ML-r²SCAN gives Hf2O (P312) a plasma frequency of 2.25 eV. ML-r²SCAN gives amorphous Si95Al5 oxynitride with 16% N (remark: a learned potential made the glass) a predicted gap with tail states of 4.15 eV. ML-r²SCAN predicts that Ti7WC8 (P4332) has a shear modulus of 210 GPa. ML-r²SCAN gives NbCrN on 3C-SiC(110) an interface energy of 1.12 J/m². ML-HSE gives RbNi3O9 (Cmmm) a predicted band gap of 0.18 eV. ML-r²SCAN predicts that KWO3F (P2_1/m) has a formation energy of -2.57 eV/atom. ML-r2SCAN+rVV10 predicts that Ti8In4Ni7Bi4Pt (I-42d) (temperature: 300) has a mean lattice thermal conductivity with one isotope of each element at 300 K by the Boltzmann equation in r2SCAN of 7.3 W/(m K). ML-r²SCAN predicts that LaPd (P-6) has a plasma frequency of 3.47 eV.